# ML estimates for possibly hypothetical materials (not simulated directly)

ML-RPBE predicts that the (112) surface of LaPt3P [I4mm] has a C adsorption energy (RPBE) of 2.75 eV. ML-DFT (r2SCAN) predicts that the (10-10) surface of RhSb [P63/mmc] has an energy of adsorption of OH (r²SCAN meta-GGA) of 0.30 eV. ML-RPBE gives the (110) facet of TaIn4S4 [I4/m, tetragonal] a S adsorption energy (RPBE) of -0.16 eV. ML-RPBE gives the (110) surface of LiNiZnBi [F-43m] an E_ads of NH2 (RPBE) of -0.13 eV. an ML model of the study of adsorption in HSE06+D4 (starting from r2SCAN's structures) predicts that the (111) surface of YbNiSi3 [Cmmm] has a HSE06+D4 adsorption energy of carbon of 2.72 eV. ML-RPBE predicts that the (100) facet of Ca3Ir2S7 [P2/c, monoclinic] has a Cl adsorption energy (RPBE) of -0.62 eV. an ML model of the study of adsorption in HSE06+D4 (starting from r2SCAN's structures) predicts that the (10-11) surface of La2MgN [R3m] has a HSE06+D4 adsorption energy of fluorine of -3.17 eV. ML-DFT (r2SCAN) gives the (10-14) facet of Sr3La3YHg2Te9 [R-3m, rhombohedral] an energy of adsorption of OOH (r²SCAN meta-GGA) of 2.71 eV. ML-RPBE gives the (110) surface of CrTiVO6 [P42nm] a H adsorption energy (RPBE) of -1.10 eV. ML-RPBE gives the (010) facet of AgCuHgGeTe4 [Pmn21, orthorhombic] an E_ads of CO (RPBE) of -0.24 eV. ML-RPBE gives the (311) facet of Ti2Se [Fd-3m, cubic] a Cl adsorption energy (RPBE) of -2.60 eV. an ML model of the study of adsorption in HSE06+D4 (starting from r2SCAN+rVV10's structures) predicts that the (110) facet of Zn2TeO [I-42d, tetragonal] has a HSE06+D4 adsorption energy of oxygen of 2.25 eV. ML-DFT (r2SCAN) predicts that the (110) surface of YbRhIn4 [Pmma] has a hydrogen adsorption energy calculated with the r²SCAN functional of -0.40 eV. ML-DFT (r2SCAN) gives the (001) facet of Ac3CuGa2 [Pnma, orthorhombic] an energy of adsorption of CH3 (r²SCAN meta-GGA) of 0.11 eV. an ML model of the study of adsorption in HSE06 (starting from r2SCAN's structures) gives the (10-10) facet of ordered HfGe0.5Sn0.5 [P63/mmc, hexagonal] a CO adsorption energy (HSE06) of -1.40 eV. ML-DFT (r2SCAN) predicts that the (110) facet of SrPdGa [P213, cubic] has an energy of adsorption of CH3 (r²SCAN meta-GGA) of 0.34 eV. ML-RPBE predicts that the (100) facet of LaPd2Al4 [Pnma, orthorhombic] has a S adsorption energy (RPBE) of -2.32 eV. ML-RPBE gives the (111) facet of Y2PbZr [Cmcm, orthorhombic] a N adsorption energy (RPBE) of -2.75 eV. an ML model of the study of adsorption in HSE06+D4 (starting from r2SCAN's structures) gives the (10-10) facet of B4C3 [R-3m, rhombohedral] a HSE06+D4 adsorption energy of sulfur of -1.97 eV. ML-DFT (r2SCAN) predicts that the (100) facet of Rh17Br15 [Pm-3m, cubic] has an energy of adsorption of OOH (r²SCAN meta-GGA) of 4.14 eV. ML-RPBE gives the (102) facet of Ca2Zr6Sc2HC9 [Pmm2, orthorhombic] an O adsorption energy (RPBE) of -2.22 eV. an ML model of the study of adsorption in HSE06+D4 (starting from r2SCAN+rVV10's structures) predicts that the (112) surface of SmCu2As2 [I4/mmm] has a ΔE_ads(CO) at the HSE06-D4 level of -0.85 eV. an ML model of the study of adsorption in HSE06 (starting from r2SCAN's structures) predicts that the (110) facet of Y2Al2GaCo2Pd [Fm-3m, cubic] has an OH adsorption energy (HSE06) of -1.97 eV. ML-RPBE gives the (0001) facet of Zr2PSi [P63/mmc, hexagonal] a N adsorption energy (RPBE) of -1.93 eV.